Estimates, from a fitted model

For each compound: ML-estimated energy gap [eV]; ML-estimated Debye characteristic temperature [kelvins]; ML-estimated modulus of compression [GPa]; ML-estimated formation enthalpy [eV per atom]
LiMgAsO4, 5.76 567 86 -2.30
Na0.2Li0.8GaCl4 [P21/c], 5.87 192 13.7 -1.64
GaP$_{0.9}$Sb$_{0.1}$, 1.95 413 83 -0.47
Li$_{0.02}$Ag$_{0.98}$InS$_2$, 1.95 207 53 -0.54
Li$_{0.52}$Zn$_{0.48}$Ga$_{0.5}$Ge$_{1.5}$N$_3$, 3.39 594 151 -0.50
Y$_2$MnCuS$_6$, 1.14 301 71 -1.48
NaCaN, 1.78 469 66 -0.53
NaGaP$_2$S$_6$, 3.04 232 23.3 -0.69
K$_2$Mn$_{0.05}$Pt$_{0.95}$Cl$_6$, 2.04 167 15.5 -1.42
NaCdCrGa2S6, 2.20 266 45.5 -0.97
NaAuO$_3$, 2.17 259 46.3 -0.61
KTmTe$_2$, 2.43 186 30.8 -1.55
Cd0.2In2.2Ga0.2Ag0.4Te4, 0.76 165 28.6 -0.38
Ga$_3$CuP$_2$S$_2$ [P$\bar{4}$m2], 2.05 373 85 -0.63
Cd0.1Zn0.9Se, 2.52 262 63 -0.85
Ge$_{0.51}$Sn$_{0.49}$O$_2$, 3.99 615 223 -1.96